Machine-learning estimates, not calculations

Within ML-predicted r2SCAN+rVV10, P4_2/mnm SnO2(100) on P4_2/mnm TiO2(100) is found to have a work of separation (WoS) of 0.6 J m⁻².
Fm-3m Na2Se(110) on P41212 SiO2(001) was studied in ML-predicted r2SCAN+rVV10, where its work of separation (WoS) equals 1.7 J m⁻².
Fm-3m BaO(100) on R-3m NaInS2(10-14) was studied in ML-predicted r2SCAN+rVV10, where its work of separation (WoS) equals 0.8 J m⁻².
Fm-3m Co2FeSi(110) on P-43m Cu3NbS4(110) was studied in ML-predicted r2SCAN+rVV10 (remark: this method failed a lab check: work of separation), where its work of separation (WoS) equals 1.4 J m⁻².